Estimates for ideal, clean interfaces

platinum(110) on cobalt distannide (100)
functional: estimated r2SCAN+rVV10
work of separation: 3.5 J m⁻²

AuSn4(010) on LaMg(100)
functional: estimated r2SCAN+rVV10
work of separation: 2.6 J m⁻²

niobium(110) on CaZnF4(001)
functional: estimated r2SCAN+rVV10
remark: this method failed a lab check: work of separation
work of separation: 1.7 J m⁻²

pentavanadium trisilicide (101) on K2Pt(111)
functional: estimated r2SCAN+rVV10
remark: this method failed a lab check: work of separation
work of separation: 1.7 J m⁻²

platinum silicide (011) on zinc monoarsenide (001)
functional: estimated r2SCAN+rVV10
remark: this method failed a lab check: work of separation
work of separation: 1.6 J m⁻²

tantalum nitride (11-20) [P-6m2] on lanthanum monoselenide (100)
functional: estimated r2SCAN+rVV10
work of separation: 2.1 J m⁻²

Pd(001) on ScB2(10−11) (aluminium diboride structure)
functional: estimated r2SCAN+rVV10
remark: this method has passed no lab check, and failed one on pairs that react
work of separation: 3.9 J m⁻²

V3B2(100) on nickel monoboride (110)
functional: estimated r2SCAN+rVV10
work of separation: 6 J m⁻²